Output of a DFT surrogate for real and hypothetical materials (not simulated directly)

compound & space group & case & method & remark & result \\
\hline
Ba2MnTiO6 & R-3m & at 300 K & ML-r2SCAN+U & - & κ$_{L}$ (isotopically pure) 5 W/m-K \\
Ca$_{4}$Nd$_{2}$Cu$_{2}$O$_{9}$ & I$\bar{4}$ & - & ML-r2SCAN+U & - & bulk modulus 123 GPa \\
Na2BaMnF6 & R3 & - & ML-r2SCAN+U & - & electron effective mass 0.5 m0 \\
MgBaCd$_{2}$Se$_{4}$ & I$\bar{4}$2m & - & ML-r2SCAN+rVV10 & - & electron effective mass 0.20 m0 \\
Fr$_{3}$FeF$_{6}$ & Fm$\bar{3}$m & - & ML-r2SCAN+rVV10 & - & m$_{h}$ 11 m0 \\
Si4H8F2O3 & P21/c & neutral H vacancy, H-rich & ML-r2SCAN+rVV10 & - & formation energy E$_{f}$ 2.1 eV \\
ordered CdTe$_{0.75}$S$_{0.25}$ & Pmn2$_{1}$ & As atom occupying a S lattice site (AsS) & ML-DD-RSH-CAM & further charges may be stable & donor level (0/+1) above E$_{v}$ 0.2 eV \\
β-Al$_{1.5}$In$_{0.25}$Ga$_{0.25}$O$_{3}$–β-(Al$_{0.375}$Ga$_{0.625}$)$_{2}$O$_{3}$ heterointerface on β-Al$_{1.25}$Ga$_{0.75}$O$_{3}$($\bar{2}$01) & - & - & an ML model of a dielectric-dependent hybrid with spin–orbit coupling & this method failed a lab check & valence band offset ΔE$_{v}$ (positive if lower in β-Al$_{0.75}$Ga$_{1.25}$O$_{3}$) 0.0 eV \\
Nb$_{6}$Bi$_{3}$RhCS$_{8}$ & Cmcm & (130) surface plane & ML-r2SCAN+rVV10 & - & E$_{vac}$ − E$_{F}$ 4.6 eV \\
LaSiO4 & P21/c & - & ML-r2SCAN+U & - & m$_{h}$ 5 m0 \\
Tl$_{5}$Pb$_{4}$ & I4/mmm & - & ML-r2SCAN & - & bulk modulus 35 GPa \\
Be2SnSiP4 & I-4 & - & ML-r2SCAN & - & low-frequency dielectric constant 11 \\